Estimated by a model fitted to DFT

When Hf on Ga's site next to interstitial N in wurtzite GaN (space group P63mc) is calculated with ML-HSE, the pairing energy (> 0 is attractive) for Fermi level at the valence band maximum is -0.84 eV.
We ran ML-predicted HSE on the Ca_Al–C_O complex in theta-Al2O3 and found that its pairing energy (> 0 is attractive) for (C_O-Ca_Al)[+] formed from C_O[2+] + Ca_Al[−] is 1.96 eV.
We ran ML-HSE on the O_i–Ga_Ca complex in α-CaF2 and found that its pairing energy (> 0 is attractive) for neutral defects is 4.28 eV.
When Ag on W's site next to interstitial Be in 2H-WSe2 (space group P63/mmc) is calculated with ML-estimated HSE, the pairing energy (> 0 is attractive) for neutral defects is 2.63 eV.
We ran estimated HSE on the Sr_Be–Ca_Be complex in wurtzite BeO (space group P6_3mc) and found that its pairing energy (> 0 is attractive) for (Ca_Be-Sr_Be)[+] formed from Ca_Be[0] + Sr_Be[+] is 0.62 eV.
We ran estimated HSE on the Cd_Hf–Ba_Hf complex in baddeleyite-type HfO2 and found that its pairing energy (> 0 is attractive) for Fermi level at the host's own trapped hole's level is 0.89 eV.
When the C_i–Sb_Ge complex in Ge is calculated with estimated HSE, the pairing energy (> 0 is attractive) for (Sb_Ge-C_i)[−] formed from Sb_Ge[+] + C_i[−] + e⁻ is 0.55 eV.
When the Vac_Zn–Si_Ga complex in ZnGaInO4 (space group P2/m) (ordered arrangement of the alloy atoms) is calculated with ML-estimated HSE, the pairing energy (> 0 is attractive) for (Si_Ga-Vac_Zn)[2+] formed from Si_Ga[+] + Vac_Zn[+] is -0.04 eV.
We ran estimated HSE on the Se_P–S_P complex in GaP and found that its pairing energy (> 0 is attractive) for (S_P-Se_P)[2+] formed from S_P[+] + Se_P[+] is -0.34 eV.
We ran surrogate HSE on W on C's site next to interstitial vanadium (V, which isn't a vacancy) in 3C-SiC (space group F-43m) and found that its pairing energy (> 0 is attractive) for (W_C-vanadium_i)[4+] formed from W_C[2+] + vanadium_i[2+] is -1.19 eV.
When the Co_i–S_C complex in cubic diamond (C) is calculated with estimated HSE, the pairing energy (> 0 is attractive) for Fermi level at the conduction band minimum is 2.64 eV.
When the Si_Sc–Be_Sc complex in C-type Sc2O3 is calculated with ML-predicted HSE, the pairing energy (> 0 is attractive) for neutral defects is 4.84 eV.
We ran ML-predicted HSE on a complex of C at an interstitial site and substitutional vanadium in Si and found that its pairing energy (> 0 is attractive) for (vanadium_Si-C_i)[0] formed from vanadium_Si[0] + C_i[0] is 1.31 eV.
We ran estimated HSE on the Nb_Cu–N_O complex in cuprite Cu2O and found that its pairing energy (> 0 is attractive) for neutral defects is 1.99 eV.
When the Y_Si–Cu_Si complex in hafnon (HfSiO4) is calculated with surrogate HSE, the pairing energy (> 0 is attractive) for neutral defects is 0.71 eV.
We ran ML-predicted HSE on the Li_i–N_B complex in h-BN and found that its pairing energy (> 0 is attractive) for (N_B-Li_i)[2+] formed from N_B[+] + Li_i[+] is -1.12 eV.
We ran estimated HSE on Zn on Y's site next to interstitial Li in cubic Y2O3 (space group Ia-3) and found that its pairing energy (> 0 is attractive) for (Zn_Y-Li_i)[+] formed from Zn_Y[0] + Li_i[+] is 0.67 eV.
We ran surrogate HSE on the Li_i–C_Zn complex in ZnSe and found that its pairing energy (> 0 is attractive) for (C_Zn-Li_i)[+] formed from C_Zn[0] + Li_i[+] is 0.58 eV.
When the Na_i–Br_O complex in rutile SnO2 is calculated with surrogate HSE, the pairing energy (> 0 is attractive) for Fermi level in the middle of the gap is -0.2 eV.
When the Vac_Si–Te_N complex in β-Si3N4 (space group P6_3/m) is calculated with ML-HSE, the pairing energy (> 0 is attractive) for (Te_N-Vac_Si)[+] formed from Te_N[+] + Vac_Si[0] is 6.25 eV.
We ran ML-predicted HSE on Be on Ga's site next to interstitial Cu in zinc-blende GaSb (space group F-43m) and found that its pairing energy (> 0 is attractive) for (Be_Ga-Cu_i)[0] formed from Be_Ga[−] + Cu_i[+] is 0.36 eV.
When the H_i–Mo_S complex in 2H-MoS2 is calculated with estimated HSE, the pairing energy (> 0 is attractive) for Fermi level in the middle of the gap is 0.4 eV.
We ran ML-predicted HSE on the Ti_In–P_In complex in InP and found that its pairing energy (> 0 is attractive) for Fermi level at the valence band maximum is -0.5 eV.
When the Li_i–W_In complex in c-In2O3 is calculated with ML-predicted HSE, the pairing energy (> 0 is attractive) for Fermi level at the host's own trapped hole's level is -0.97 eV.